Machine-learning estimates, not calculations

At the ML-predicted r²SCAN+rVV10 level, the Ni₃Se₂(011̄2) [R32]/LaRh(010) [Cmcm] interface shows a work of separation W_sep of 2.1 J m⁻².

According to ML-predicted r²SCAN+rVV10, WSi-ended W₅Si₃(110) covered by In(101) (remark: this method has passed no lab check, and failed one on pairs that react) has a work of separation W_sep of 2.5 J m⁻².

At the ML-predicted r²SCAN+rVV10 level, the Li₂Se(111) [Fm3̄m]/CaMoO₄(001) [I4₁/a] interface shows a work of separation W_sep of 0.6 J m⁻².

At the ML-predicted r²SCAN+rVV10 level, P6422 TaSi2(0001) on Pnma SrSnO3(010) (remark: this method failed a lab check: work of separation) shows a work of separation W_sep of 2.4 J m⁻².

At the ML-predicted r²SCAN+rVV10 level, the VB(111) [Cmcm]/In(110) [I4/mmm] interface shows a work of separation W_sep of 2.1 J m⁻².

At the ML-predicted r²SCAN+rVV10 level, the InAs(110) [F4̄3m]/CdZnTe₂(112) [P4̄m2] [zincblende (110)] interface shows a work of separation W_sep of 1.1 J m⁻².

At the ML-predicted r²SCAN+rVV10 level, Fm-3m K2SiF6(110) on I41/a SrZnF4(001) shows a work of separation W_sep of 0.6 J m⁻².

According to ML-predicted r²SCAN+rVV10, TiC(001) covered by Cu₃Au(111) (remark: this method has passed no lab check, and failed one on pairs that react) has a work of separation W_sep of 2.1 J m⁻².

At the ML-predicted r²SCAN+rVV10 level, the MgPd(100) [Pm3̄m]/CuTe(001) [Pmmn] interface shows a work of separation W_sep of 1.3 J m⁻².

At the ML-predicted r²SCAN+rVV10 level, the Ba₂ZnBi₂(010) [Ibam]/NaH(100) [Fm3̄m] interface shows a work of separation W_sep of 0.4 J m⁻².

According to ML-predicted r²SCAN+rVV10, the TaNi₂(001) [I4/mmm]/Ta₃B₂(100) [P4/mbm] interface has a work of separation W_sep of 5.6 J m⁻².

According to ML-predicted r²SCAN+rVV10, the NdZn(111) [Pm3̄m]/InSb(110) [F4̄3m] interface (remark: this method failed a lab check: work of separation) has a work of separation W_sep of 1.8 J m⁻².